The following values are all machine-learning estimates of the named functional's results, rather than calculations or measurements. Some random noise has been added.

The estimated HSE06 pair binding energy for neutral defects (isolated defects minus complex) for a pair made of a Cu dopant on a Si site and the Hf self-interstitial (Cu$_{\mathrm{Si}}$–Hf$_{\mathrm{i}}$) in hafnon (hafnium orthosilicate) is 10.49 eV.
The binding energy (positive if they attract) (between neutral defects) obtained with estimated HSE06 for a vacancy of Te next to interstitial Co in ZnTe (F-43m) is 1.9 eV.
Estimated HSE06 binding energy (positive = bound) for neutral defects for gallium-site carbon next to antimony-site oxygen in zinc blende gallium antimonide: 0.72 eV.
Estimated HSE06 puts the binding energy for neutral pair from neutral constituents (positive = bound) for a pair made of C incorporated on the Hf sublattice and Y incorporated on the Si sublattice (C_Hf–Y_Si) in hafnium(IV) silicate (I41/amd) at 2.7 eV.
In the estimated HSE06 description of interstitial Au next to interstitial Na in rutile GeO2 (P42/mnm), the binding energy (positive if they attract) (between neutral defects) is about 2.03 eV.
This section concerns a vanadium interstitial defect adjacent to a gallium-on-boron substitution in h-boron nitride, whose binding energy E_b (neutral defects, positive means attraction) in estimated HSE06 is 1.1 eV.
We consider a phosphorus atom occupying an oxygen lattice site complexed with chromium in an interstitial position (P$_\text{O}$–Cr$_\text{i}$) in quartz (silicon(IV) oxide) (P3$_{2}$21, #154), for which the estimated HSE06 binding energy E$_{b}$ (positive if bound) for neutral pair from neutral constituents is 4.6 eV.
Here the binding energy Eb (neutral defects, energy released on pairing) for a complex of a Li atom occupying a B lattice site and a Nb interstitial defect in zincblende boron monoarsenide is given by estimated HSE06 as 2.9 eV.
Turning to the complex formed by a Ti atom occupying an In lattice site and a Re atom occupying an In lattice site in CuAu-type GaInAs$_{2}$ (ordered alloy), the estimated HSE06 binding energy E$_{b}$ (positive if bound) for neutral pair from neutral constituents amounts to about 0.54 eV.
We report the estimated HSE06 binding energy of the complex (neutral pair from neutral constituents, positive = bound) for the tin-vacancy pair (Sn(B)–Va(B)) in BN (F-43m, #216) as 5.3 eV.
At the estimated HSE06 level, the Eb (isolated defects minus complex) for neutral pair from neutral constituents for interstitial N next to interstitial S in cubic BAs (F-43m) is 1.3 eV.
For the pairing energy for neutral defects (positive means attraction) for the Ptᵢ-Nᵢ associate in zircon-type ZrSiO₄, the estimated HSE06 value is 4.72 eV.
With exchange and correlation described by estimated HSE06, the binding energy (neutral defects, energy released on pairing) for a defect pair of the O interstitial and the vanadium interstitial in zinc blende BAs is 1.25 eV.
Estimated HSE06 binding energy E_b (neutral pair from neutral constituents, positive = bound) for interstitial Mo next to interstitial Pd in alpha-SnO (P4/nmm): 1.3 eV.
The estimated HSE06 result for the defect binding energy (pair and separate parts all uncharged, positive means bound) of the nearest-neighbour configuration of an adsorbed Cu atom and an added Mo atom on top of the layer in ML molybdenum ditelluride is about 2.22 eV.
Our estimated HSE06 estimate of the E_b for neutral pair from neutral constituents (> 0 is attractive) for a S-for-O substitution neighboring an Al vacancy defect (S_O–Vac_Al) in alpha-Al2O3 is about 3.7 eV.
